Panel (b): MgNbAl2Bi3O11, room-temperature ML-estimated coefficient of linear thermal expansion 10.0 ×10⁻⁶ K⁻¹.
Panel (b): Al2Cd3Ge6O18 (P6/mcc), room-temperature ML-estimated coefficient of linear thermal expansion 0.8 ×10⁻⁶ K⁻¹.